Surrogate-model predictions

YbPd(111)/TiGe2(001) / surrogate r2SCAN+rVV10 / work of separation per unit area 2.75 J/m^2
β-Co(100)/Tb2O2Te(103) / surrogate r2SCAN+rVV10 (remark: this method failed a lab check: work of separation) / work of separation per unit area 1.71 J/m^2